Estimates for ideal, clean interfaces

crystal & functional & remark & ideal work of separation [J/m^2] \\
\hline
tetragonal MoO2 (100)/Te2O5 (100) & estimated r2SCAN+rVV10 & this method failed a lab check: work of separation & 1.67 \\
Ni (110)/TaIr3 (110) & estimated r2SCAN+rVV10 & - & 4.23 \\